Surrogate-model predictions

formula & method & remark & ideal work of separation [J m⁻²] \\
\hline
C15 HfMo$_2$(100) deposited on tetragonal WO$_3$(001) & ML-predicted r²SCAN+rVV10 & this method failed a lab check: work of separation & 3.4 \\
orthorhombic TiGe$_2$(111) deposited on cubic TiIr$_3$(100) & ML-predicted r²SCAN+rVV10 & - & 4.4 \\
Ca-ended CaZrO$_3$(010) (orthorhombic perovskite structure)–La(111) interface & ML-predicted r²SCAN+rVV10 & this method failed a lab check: a work of adhesion's change between two substrates & 1.3 \\
C2/m Pt3Si(10-1) on Pm-3m Ti3AlN(110) & ML-predicted r²SCAN+rVV10 & - & 5.1 \\
tetragonal Ta$_2$B(101) deposited on rock-salt InTe(111) & ML-predicted r²SCAN+rVV10 & - & 2.5 \\
tetragonal Zr$_5$Te$_4$(100) deposited on hexagonal Ta$_2$GaC(0001) & ML-predicted r²SCAN+rVV10 & - & 2.1 \\
cubic RbAu(110) deposited on tetragonal BiOBr(001) & ML-predicted r²SCAN+rVV10 & - & 0.4 \\
orthorhombic Nb$_2$C(100) deposited on tetragonal CuAl$_2$(101) & ML-predicted r²SCAN+rVV10 & - & 3.8 \\
cubic YNiBi(100) deposited on tetragonal CaO$_2$(001) & ML-predicted r²SCAN+rVV10 & - & 3.4 \\
trigonal Ta$_2$C(01$\bar{1}$1) deposited on hexagonal Dy(0001) & ML-predicted r²SCAN+rVV10 & - & 3.1 \\
P-62m Pd2Si(11-21) on C2/m CoGe(100) & ML-predicted r²SCAN+rVV10 & - & 2.8 \\
Cd(0001) on BN(110) (zinc blende structure) & ML-predicted r²SCAN+rVV10 & this method failed its lab check & 0.6 \\